All results below come from a machine-learned surrogate that estimates what the named method would give; none is a calculation or measurement. Some random noise has been added.

Estimated work of separation after relaxation for Pd(111) on BeAl2O4(100) with chlorine at an areal density of 9.7 nm^-2 where the two meet (remark: this method failed a lab check: a work of adhesion's change between two substrates) (estimated r2SCAN+rVV10): 1.0 J/m2.
In the estimated r2SCAN+rVV10 description of Ni(001)/Mg-ended KMgF3(001) with chlorine at a dose of 8.9e14 cm^-2 between film and substrate (remark: this method failed a lab check: a work of adhesion's change between two substrates), the interfacial work of separation (both surfaces relaxed, impurity retained by the one that binds it more strongly) is 0.5 J/m2.
Density functional theory with estimated r2SCAN+rVV10 puts the relaxed film-substrate work of separation for a layer of Pd(111) on a substrate of BeO(10-10) with hydrogen at a dose of 1.1e15 cm^-2 sandwiched between them (remark: this method failed a lab check: a work of adhesion's change between two substrates) at 0.6 J/m2.
Based on estimated r2SCAN+rVV10, the work of separation (relaxed, with the impurity staying on whichever surface gives the lower energy) for Au(111)/C49-structured TiSi2(001) with 0.88 ML of hydrogen between film and substrate (remark: this method has passed no lab check, and failed one on pairs that react) is estimated at 1.3 J/m2.
Entry for the NiAl(110)/ε-TaN-structured TaN(11-20) boundary decorated with nitrogen at an areal density of 2.9 nm^-2 (remark: this method has passed no lab check, and failed one on pairs that react): estimated r2SCAN+rVV10 relaxed work of separation (cost per unit area of detaching the film, with the impurity on the more favourable face) = 1.84 J/m2.
The estimated r2SCAN+rVV10 prediction for the relaxed work of separation (cost per unit area of detaching the film, with the impurity on the more favourable face) of the Li(110)/AlN(11-20) interface with fluorine at an areal density of 7.5 nm^-2 (remark: this method failed its lab check) is 2.12 J/m2.
For Ir(001) on β-gallia-structured Ga2O3(100) with titanium at a coverage of 0.67 ML between them (remark: not checked against measurements), we find the estimated r2SCAN interfacial work of separation (both surfaces relaxed, impurity retained by the one that binds it more strongly) to be about 2.21 J/m2.
